NbLi2IO4 [Imm2]; ML-r2SCAN meta-GGA; κ_L (avg., isotopically pure, 300 K, r2SCAN-BTE) 5 W/mK
amorphous 44.1HfO2·42.9CaO·11.3B2O3·1.7P2O5; ML-r2SCAN with HSE06's shift (remark: a learned potential made the glass; this method failed a lab check); estimated E_g (Tauc) 5.8 eV
Si/SiGe (12.5% Ge) on a (001) Si0.0625Ge0.9375 substrate; ML-HSE06+SOC (remark: this method failed a lab check); electron barrier from Si into Si0.875Ge0.125 0.1 eV
Sb6O13 [Cm], O on Sb's site; ML-HSE06 hybrid DFT (remark: further charges may be stable); (0/+1) level relative to the valence band maximum 1.2 eV